Estimates, from a fitted model

Columns: ML-estimated forbidden gap [electronvolts]; ML-estimated melting point [K]; ML-estimated microhardness [GPa]
Ca2MgO8Ta2: 4.64 1957 8.5
P0.94V0.06O0.927: 2.43 846 5.7
Ag2B2Se6Si: 2.50 902 3.00
MgNd2NiO6: 1.58 1950 11.4
Br9Ho2K3: 4.82 946 0.472
CsGdGeSe4: 2.45 1259 1.87
Ti3Al4S10: 0.98 1459 4.02
Cs2Bi0.49Sb0.51AgBr6: 2.14 810 0.75